Predictions of a model fitted to DFT for materials that may not exist (not first-principles results):

With ML-HSE, we obtain for a vacancy on the antimony sublattice (V_Sb) in cubic As3Sb2Te5 (I-43m, No. 217) (remark: further charges may be stable) a transition level above valence band (+1/0) of 0.2 eV.
Calculations on Ag4ICl3 (Fdd2) with ML-r2SCAN+rVV10 yield an electron effective mass of 0.3 m_e.
With ML-r²SCAN, we obtain for monoclinic LiNaTe2H2O6 (C2, No. 5) an electronic permittivity of 3.2.
With ML-HSE06 + spin-orbit coupling, we obtain for the AlAs1−xSbx (x = 0.25)/AlxGa1−xP (x = 0.1875) interface, pseudomorphic on InP(001) (remark: this method failed a lab check) a hole barrier from the first layer into the second of 0.0 eV.
With ML-r2SCAN+rVV10, we obtain for trigonal MoGeP3 (P-3m1, No. 164) (temperature: 300) a mean lattice thermal conductivity with one isotope of each element at 300 K by the Boltzmann equation in r2SCAN of 52 W/(m K).
Calculations on (SiO2)0.689(SrO)0.219(La2O3)0.093 glass with ML-HSE (remark: a learned potential made the glass) yield a predicted gap with tail states of 5.6 eV.
With ML-r2SCAN+rVV10 with HSE06 band edges, we obtain for a vacancy on the technetium sublattice (V_Tc) in hexagonal TcSeS (P63mc, No. 186) (in the growth that favours it most) (remark: further charges may be stable) a formation energy with Fermi level in mid gap of 3.3 eV.
Calculations on a film of cubic BaMoO3(100) on cubic SrO(100) with ML-r2SCAN+rVV10 with HSE06 band edges (remark: this method failed a lab check) yield an electron barrier of 1.4 eV.
With ML-r²SCAN, we obtain for tetragonal Zn4CdSe4S (I-4, No. 82) (temperature: 300) a mean lattice thermal conductivity with one isotope of each element at 300 K by the Boltzmann equation in r2SCAN of 9 W/(m K).
Calculations on monoclinic Cd3BaO6 (C2/m, No. 12) (at 300 K) with ML-r2SCAN+U yield an isotopically pure lattice thermal conductivity of 3.0 W/(m K).
With ML-r2SCAN+U, we obtain for triclinic KMg3Ni3ScP8O28 (P1, No. 1) a bulk modulus of 90 GPa.
With ML-r2SCAN+U, we obtain for monoclinic NiPbGe2O6 (C2/c, No. 15) a formation energy of -1.7 eV/atom.
With ML-r2SCAN with HSE06's shift, we obtain for (Al2O3)0.709(SrO)0.171(TiO2)0.12 glass (remark: a learned potential made the glass; this method failed a lab check) a predicted Tauc gap of 4.5 eV.
With ML-r²SCAN, we obtain for cubic SnNbHf2 (Fd-3m, No. 227) a formation energy of -0.2 eV/atom.
With ML-r2SCAN+rVV10, we obtain for the NiSi2(111)/single-layer ZrS3 junction a unrelaxed work of separation of 0.4 J/m².
Calculations on a film of fcc Pt(110) on orthorhombic YF3(010) with ML-r2SCAN+rVV10 with HSE06 band edges (remark: this method failed a lab check) yield an electron barrier of 4.4 eV.